Estimates for ideal, clean interfaces

ZnSe2(100) covered by TiRu(100) was studied in ML-r2SCAN+rVV10 (remark: this method failed a lab check: work of separation), where its work per unit area to separate the interface into two free surfaces equals 3.52 J m⁻².
Within ML-r2SCAN+rVV10, Fd-3m LaNi2(100) on Fd-3m Bi2Ir2O7(111) is found to have a work per unit area to separate the interface into two free surfaces of 3.44 J m⁻².
Within ML-r2SCAN+rVV10, FeRh(111) covered by Nb3Au(111) is found to have a work per unit area to separate the interface into two free surfaces of 4.45 J m⁻².
Within ML-r2SCAN+rVV10, SrH2(100) covered by Sr2Nb2O7(010) is found to have a work per unit area to separate the interface into two free surfaces of 0.81 J m⁻².